Machine-learning estimates, not calculations

{"formula": "P63/mcm Hf5Ge3(10-10) on Pmmn CuTe(001)", "xc": "surrogate r2SCAN+rVV10", "W_sep [J/m2]": 2.09}
{"formula": "KNdTe2(10-11)/Mg3Sb2(01-11) stack", "xc": "surrogate r2SCAN+rVV10", "W_sep [J/m2]": 0.68}
{"formula": "YB12(110)/rhombohedral LaAlO3(11-20) stack", "xc": "surrogate r2SCAN+rVV10", "remark": "this method failed a lab check: work of separation", "W_sep [J/m2]": 2.42}
{"formula": "P21/c HfO2(10-1) on P21/m TiS3(101)", "xc": "surrogate r2SCAN+rVV10", "W_sep [J/m2]": 0.45}
{"formula": "SnS2(0001)/CaMg2As2(0001) stack", "xc": "surrogate r2SCAN+rVV10", "W_sep [J/m2]": 0.56}
{"formula": "I4/mcm V5Si3(100) on P42/mnm MoO2(100)", "xc": "surrogate r2SCAN+rVV10", "W_sep [J/m2]": 3.28}
{"formula": "BaMoO3(110)/LaSn3(100) stack", "xc": "surrogate r2SCAN+rVV10", "W_sep [J/m2]": 1.16}
{"formula": "Fe(110)/AgIn5Se8(001) stack", "xc": "surrogate r2SCAN+rVV10", "remark": "this method failed a lab check: work of separation", "W_sep [J/m2]": 1.76}
{"formula": "SrPd5(11-21)/TaNi3(100) stack", "xc": "surrogate r2SCAN+rVV10", "W_sep [J/m2]": 3.75}
{"formula": "BaO(100)/BaZrO3(100) stack", "xc": "surrogate r2SCAN+rVV10", "W_sep [J/m2]": 1.09}
{"formula": "Ir3Si(001)/BaTiF6(10-10) stack", "xc": "surrogate r2SCAN+rVV10", "remark": "this method failed a lab check: work of separation", "W_sep [J/m2]": 0.39}
{"formula": "YPt2(100)/AgLaOS(102) stack", "xc": "surrogate r2SCAN+rVV10", "remark": "this method failed a lab check: work of separation", "W_sep [J/m2]": 1.77}
{"formula": "TiRu(110)/Ta6S(10-1) stack", "xc": "surrogate r2SCAN+rVV10", "W_sep [J/m2]": 4.06}
{"formula": "Fm-3m TaC(100) on Cmcm SrSn(001)", "xc": "surrogate r2SCAN+rVV10", "W_sep [J/m2]": 1.07}
{"formula": "Nb3S4(10-10)/Pt3Si(10-1) stack", "xc": "surrogate r2SCAN+rVV10", "W_sep [J/m2]": 1.88}
{"formula": "YNiSb(110)/Ga2Te5(101) stack", "xc": "surrogate r2SCAN+rVV10", "W_sep [J/m2]": 1.41}
{"formula": "Li3Sb(111)/Rb2S(111) stack", "xc": "surrogate r2SCAN+rVV10", "W_sep [J/m2]": 0.47}
{"formula": "bcc W(100)/NdSF(001) stack", "xc": "surrogate r2SCAN+rVV10", "remark": "this method failed a lab check: work of separation", "W_sep [J/m2]": 2.24}
{"formula": "P-3m1 Zr5Te6(10-10) on Fm-3m Co2MnGe(111)", "xc": "surrogate r2SCAN+rVV10", "W_sep [J/m2]": 2.71}
{"formula": "Pt2B(10-10)/PbS(100) stack", "xc": "surrogate r2SCAN+rVV10", "remark": "this method failed a lab check: work of separation", "W_sep [J/m2]": 1.19}
{"formula": "δ-NbN(100)/MnO2(100) stack", "xc": "surrogate r2SCAN+rVV10", "remark": "this method failed a lab check: work of separation", "W_sep [J/m2]": 2.47}
{"formula": "monoclinic MoO2(010)/TiO2(101) (P4_2/mnm) stack", "xc": "surrogate r2SCAN+rVV10", "remark": "this method failed a lab check: work of separation", "W_sep [J/m2]": 0.81}
{"formula": "TiTc(100)/LaRh(010) stack", "xc": "surrogate r2SCAN+rVV10", "W_sep [J/m2]": 2.64}
{"formula": "P-3m1 SrMg2As2(0001) on P63/mmc Na3As(0001)", "xc": "surrogate r2SCAN+rVV10", "W_sep [J/m2]": 0.65}
{"formula": "C2/m SrBi2O4(100) on P21/c As2Se3(010)", "xc": "surrogate r2SCAN+rVV10", "W_sep [J/m2]": 0.27}
{"formula": "Pm-3m PrCd(110) on Fd-3m Ge(100)", "xc": "surrogate r2SCAN+rVV10", "remark": "this method failed a lab check: work of separation", "W_sep [J/m2]": 2}
{"formula": "TiIr3(111)/IrO2(101) stack", "xc": "surrogate r2SCAN+rVV10", "W_sep [J/m2]": 3.67}
{"formula": "YbSi2(11-21)/Fe(100) stack", "xc": "surrogate r2SCAN+rVV10", "W_sep [J/m2]": 4}
{"formula": "Cu(110)/Ni3B(010) stack", "xc": "surrogate r2SCAN+rVV10", "W_sep [J/m2]": 4.23}
{"formula": "P63/mmc AuSn(0001) on Pm-3m MgPd(100)", "xc": "surrogate r2SCAN+rVV10", "W_sep [J/m2]": 2.62}
{"formula": "film of Ni(111) on B-terminated ZrB2(0001)", "xc": "surrogate r2SCAN+rVV10", "remark": "this method has passed no lab check, and failed one on pairs that react", "W_sep [J/m2]": 5.42}
{"formula": "Pt2Si(100)/CuAu(001) stack", "xc": "surrogate r2SCAN+rVV10", "W_sep [J/m2]": 3.45}